Calculated results with some random noise added

{"formula": "theta-Al2O3", "sg": "C2/m", "case": "Ga on Al's site next to Mg on Al's site", "xc": "approximate HSE06", "equilibrium binding energy at the valence band's top [eV]": -0.18}
{"formula": "Hf0.5Zr0.5O2 in hafnia's polar orthorhombic form, with Hf and Zr in alternate (001) planes", "case": "C at a site normally held by O adjacent to Y at a site normally held by Hf", "xc": "approximate HSE06", "remark": "the host may rearrange around C_O–Y_Hf(+3); the host may rearrange around C_O(+4)", "pair binding energy (C_O(+4) + Y_Hf(-1) → C_O–Y_Hf(+3)) [eV]": 0.47}